ThNF (R-3m, no. 166); ML-r2SCAN+rVV10; predicted energy gap: 2.64 eV
gallium arsenide/AlAsP (P content 87.5%) interface, (110) orientation, at the in-plane lattice constant of InP; ML-HSE06+SOC (remark: this method failed a lab check); hole barrier from the first layer into the second layer: 0.76 eV
Cs8SnSb4 (Fd-3m, no. 227), K_Cs defect; ML-HSE06 (remark: further charges may be stable); ε(−1/0) − Ev: 1.05 eV
Y2In3N5 (Cmc21, no. 36); ML-r2SCAN; hole effective mass: 1.47 mₑ
Cr3NiIr4 (I4/mmm, no. 139); ML-r2SCAN; formation energy per atom: -0.19 eV/atom
lead hafnate/Y0.5Bi0.5ScO3 interface, (001) orientation, at the in-plane lattice constant of KSbO3; an ML model of a dielectric-dependent hybrid+SOC (remark: this method failed a lab check); hole barrier from the first layer into the second layer: -0.15 eV
V8Cr3Ga2Co (R-3m, no. 166); ML-r2SCAN; modulus of elasticity in shear: 88 GPa
Ba3CaO4 (Cmmm), Ba on Ca's site; ML-DD-RSH-CAM (remark: further charges may be stable); ε(0/+1) − Ev: 0.88 eV
Nb4Ge3 (I222, no. 23); ML-r2SCAN; modulus of elasticity in shear: 93 GPa
Ba5Al2As6 (Pbam); ML-r2SCAN+rVV10; me*: 0.49 mₑ
amorphous Ti40Ni37W18Ta5; ML-r2SCAN (remark: a learned potential made the glass; the modulus is about 15% above a fully relaxed glass's); modulus of elasticity in tension: 125 GPa
MgMn2Sb3W4N2 (Cmmm, no. 65); ML-r2SCAN; intraband plasma frequency: 2.47 eV
amorphous Sb78Al22 oxide; ML-r2SCAN (remark: a learned potential made the glass); predicted bandgap energy with band tails included: 2.50 eV
Ce2Sc2O7 (Fd-3m); ML-r2SCAN; mean κ_lat at 300 K with no phonon–isotope scattering (r2SCAN phonon BTE): 3.10 W/m-K
Zr2NbAl(110) surface (P4/mmm, no. 123); ML-r2SCAN; WF: 4.21 eV
CrBiS2 (R-3m, no. 166); ML-HSE06; predicted energy gap: 0.00 eV
amorphous antimony-tellurium-selenium (17 at.% Sb, 72 at.% Te and 11 at.% Se); ML-r2SCAN+rVV10 (remark: a learned potential made the glass); modulus of elasticity in tension: 20.0 GPa
Bi (R-3m, no. 166), isolated As impurity; ML-r2SCAN+rVV10; ΔH_sol (elemental solute reference): 0.29 eV
CaAlBO4(001) surface (P21, no. 4); ML-r2SCAN; ionization potential (IP): 6.21 eV
KCN4HO5 (Cc, no. 9); ML-r2SCAN; mean κ_lat at 300 K with no phonon–isotope scattering (r2SCAN phonon BTE): 0.86 W/m-K
amorphous Sb71Al29 oxide; ML-r2SCAN+rVV10 (remark: a learned potential made the glass); E_form: -1.88 eV/atom
Ta3NbIn4O16 (P-1, no. 2), In_i diffusion, ion charge: 2, path: the easiest; ML-r2SCAN on a learned potential's paths; diffusion barrier: 1.13 eV
Al2Tl2SiBi6Te5 (Pnma, no. 62); ML-r2SCAN; bulk modulus K: 18.4 GPa
RaBe4SnO7 (Immm, no. 71); ML-HSE06; predicted energy gap: 5.59 eV
Sr3Te4O11 (P-1, no. 2), Br_Te defect; ML-HSE06 (remark: further charges may be stable); ε(0/+1) − Ev: 2.02 eV
Na5LiTaSnO7(101) surface (P1, no. 1); ML-r2SCAN; ionization potential (IP): 3.10 eV
Nb (Im-3m, no. 229), isolated Ag impurity; ML-r2SCAN; ΔH_sol (elemental solute reference): 0.70 eV
KInO2 (Cmcm); ML-HSE06; electronic contribution to the dielectric constant: 3.25
Si0.75Ge0.25/Si0.6875Ge0.3125 on Ge(110); ML-HSE06+SOC (remark: this method failed a lab check); hole barrier from the first layer into the second layer: -0.03 eV
R-3 chromium tribromide (0001) deposited on P63/mmc lithium niobite (0001); ML-r2SCAN+rVV10 with HSE06 band edges; hole barrier from the film into the substrate: -2.02 eV
Hf7Ta5N18 (P3), (20-21) surface; ML-LDA; surface energy σ: 1.78 J m⁻²